Estimates for ideal, clean interfaces

Q: What does estimated r2SCAN+rVV10 give for Pnma TiB(210) deposited on Cmcm Pd3S(001)?
A: The work of separation per unit area is 3.54 J m-2.

Q: What does estimated r2SCAN+rVV10 give for P213 PdGa(110) on P42/mnm SnO2(110) (remark: this method failed a lab check: work of separation)?
A: The work of separation per unit area is 1.58 J m-2.

Q: What does estimated r2SCAN+rVV10 give for Fd-3m PrPt2(100) deposited on Fm-3m Ca(110)?
A: The work of separation per unit area is 2.46 J m-2.

Task: estimate the estimated r2SCAN+rVV10 result for Pnma Co2Si(100) deposited on C2/m In2Si2O7(110) (remark: this method failed a lab check: work of separation).
Answer: work of separation per unit area 2 J m-2

Task: estimate the estimated r2SCAN+rVV10 result for Im-3m Li(110) deposited on Cmc21 Mg2PN3(100) (remark: this method failed a lab check: work of separation).
Answer: work of separation per unit area 1.21 J m-2

Task: estimate the estimated r2SCAN+rVV10 result for I-42d SiO2(101) deposited on R-3c CaCO3(0001).
Answer: work of separation per unit area 2.21 J m-2

Q: What does estimated r2SCAN+rVV10 give for Fm-3m Ag(111) on I4/mcm Ta2Ni(110)?
A: The work of separation per unit area is 3.4 J m-2.

Task: estimate the estimated r2SCAN+rVV10 result for P6/mmm TiB2(10-11) deposited on P63mc ZnO(0001)A (remark: this method failed a lab check: work of separation).
Answer: work of separation per unit area 2.55 J m-2

Task: estimate the estimated r2SCAN+rVV10 result for C2/m TaAs2(10-1) deposited on F-43m AgI(110) (remark: this method failed a lab check: work of separation).
Answer: work of separation per unit area 0.42 J m-2

Q: What does estimated r2SCAN+rVV10 give for I41/amd Zr9S2(001) deposited on F-43m NdPdBi(100) (remark: this method failed a lab check: work of separation)?
A: The work of separation per unit area is 2.59 J m-2.

Q: What does estimated r2SCAN+rVV10 give for I4/mmm TiGa3(101) deposited on P-3m1 SnS2(0001) (remark: this method failed a lab check: work of separation)?
A: The work of separation per unit area is 1.7 J m-2.

Task: estimate the estimated r2SCAN+rVV10 result for I4/mmm Pt2Si(101) deposited on I4/mmm TiAl3(101).
Answer: work of separation per unit area 3.45 J m-2

Task: estimate the estimated r2SCAN+rVV10 result for Fm-3m Mg2Ge(111) deposited on C2/m Ga4GeO8(20-1).
Answer: work of separation per unit area 0.99 J m-2

Task: estimate the estimated r2SCAN+rVV10 result for Cmcm Zr3AlN(010) deposited on Immm Nb3B4(001).
Answer: work of separation per unit area 4.61 J m-2

Task: estimate the estimated r2SCAN+rVV10 result for Fm-3m Au(110) deposited on C2/m TiO(201).
Answer: work of separation per unit area 2.74 J m-2

Task: estimate the estimated r2SCAN+rVV10 result for a TiAl(101)/TiO2-terminated SrTiO3(001) stack (remark: this method failed a lab check: a work of adhesion's change between two substrates).
Answer: interface separation energy 2.16 J m-2

Q: What does estimated r2SCAN+rVV10 give for P6/mmm NbB2(10-11) on Cmcm LaRh(010)?
A: The work of separation per unit area is 2.39 J m-2.

Task: estimate the estimated r2SCAN+rVV10 result for P63/mmc Mg(10-10) deposited on I41/amd ScPO4(110) (remark: this method failed a lab check: work of separation).
Answer: work of separation per unit area 0.63 J m-2

Task: estimate the estimated r2SCAN+rVV10 result for Pm-3n Nb3Te(111) deposited on P3121 IrGe4(10-10).
Answer: work of separation per unit area 3.46 J m-2

Q: What does estimated r2SCAN+rVV10 give for Pm-3m BaNbO3(100) deposited on P63/mmc CuAlO2(10-10) (remark: this method failed a lab check: work of separation)?
A: The work of separation per unit area is 1.04 J m-2.

Q: What does estimated r2SCAN+rVV10 give for Fm-3m HoTe(100) on I41/a BaMoO4(001) (remark: this method failed a lab check: work of separation)?
A: The work of separation per unit area is 0.77 J m-2.

Q: What does estimated r2SCAN+rVV10 give for I41/amd Sn(101) deposited on Pm-3m PrB6(111)?
A: The work of separation per unit area is 0.99 J m-2.

Task: estimate the estimated r2SCAN+rVV10 result for Fm-3m Rh(100) deposited on Pnma Ba3GeO(010) (remark: this method failed a lab check: work of separation).
Answer: work of separation per unit area 1.75 J m-2

Q: What does estimated r2SCAN+rVV10 give for Pmmn Ag3Sn(100) deposited on P21/c Ca3WO6(10-1) (remark: this method failed a lab check: work of separation)?
A: The work of separation per unit area is 0.79 J m-2.